Surrogate-model predictions

[estimated r2SCAN+rVV10] tetragonal BaAl₂Te₄(100) covered by cubic Li(100) (remark: this method failed a lab check: work of separation): work of interfacial separation = 0.58 J/m2